Throughout this document, values are a machine-learned model's estimates of what the named functional would produce, not calculations or measurements. Some random noise has been added.

The ML-predicted r2SCAN+rVV10 value of the work of separation for Cu(001) on CaF<sub>2</sub>(111) with O at 7.9 atoms per nm² where the two meet (remark: this method failed a lab check: a work of adhesion's change between two substrates) is 0.37 J/m2.
Within ML-predicted r2SCAN+rVV10, the relaxed work of separation for baddeleyite-structured ZrO<sub>2</sub>(-111) covered first with Cl impurities at 6.8e14 cm⁻² and then with Ru(0001) (remark: this method failed a lab check: a work of adhesion's change between two substrates) comes to 0.5 J/m2.
For a system consisting of Co(0001) bonded to Al-ended Ti<sub>2</sub>AlC(0001) with 6.9 atoms of C per square nanometre in between (remark: not checked against measurements), the ML-predicted r2SCAN film-substrate work of separation (including relaxation, with the impurity remaining on the surface where it is more stable) is about 3.5 J/m2.
With exchange and correlation described by ML-predicted r2SCAN, the relaxed interfacial work of separation for CuZn(110) on TaSi<sub>2</sub>(11-21) with 13.0 N atoms per square nanometre trapped beneath the film (remark: not checked against measurements) is 1.04 J/m2.
For a layer of Al<sub>3</sub>Sc(111) on a substrate of HfSi(210) with an amount of B equivalent to 0.38 ML sandwiched between them (remark: not checked against measurements), ML-predicted r2SCAN gives the relaxed work of separation as 2.64 J/m2.
In the case of an overlayer of Al<sub>3</sub>Sc(111) on C49-structured TiSi<sub>2</sub>(111) with H at 12.6 atoms per nm² at the buried interface (remark: not checked against measurements), the work of separation after relaxation from ML-predicted r2SCAN is 0.9 J/m2.
Based on ML-predicted r2SCAN, the impurity-modified work of separation for Mo(110) deposited over an amount of Si equivalent to 0.14 ML on Si-ended CoSi(111) (remark: not checked against measurements) is estimated at about 3.2 J/m2.
With the ML-predicted r2SCAN+rVV10 functional, the work of adhesion (energy per area to part the interface into relaxed surfaces, leaving the impurity where the energy is lower) for the Ba(110)/Ta<sub>2</sub>C(01-11) stack with H impurities at 1.4e15 cm⁻² between the layers (remark: this method has passed no lab check, and failed one on pairs that react) works out to about 2.15 J/m2.
For TaN-ended Ta<sub>2</sub>N(-12-11) covered first with B at a dose of 3.9e14 cm^-2 and then with In(101) (remark: this method has passed no lab check, and failed one on pairs that react), the relaxed film-substrate work of separation at the ML-predicted r2SCAN+rVV10 level of theory is about 1.87 J/m2.
ML-predicted r2SCAN | Au(111) in contact with Pt-ended PtCoO<sub>2</sub>(0001) across an interface containing Zr at 1/4 monolayer coverage (remark: not checked against measurements) | work of separation | 2.31 J/m2
The value we adopt for the ML-predicted r2SCAN+rVV10 impurity-modified work of separation of a film of Ru(0001) on BaO-ended BaSnO<sub>3</sub>(001) with a sheet density of 1.3e15 C atoms per cm² at the interface (remark: this method failed a lab check: a work of adhesion's change between two substrates) is 1.2 J/m2.
Density functional theory with ML-predicted r2SCAN+rVV10 puts the work of adhesion (energy per area to part the interface into relaxed surfaces, leaving the impurity where the energy is lower) for the Na(110)/LaAlO<sub>3</sub>(11-20) boundary decorated with S at 6.2 atoms per nm² (remark: this method failed a lab check: a work of adhesion's change between two substrates) at about 1.03 J/m2.
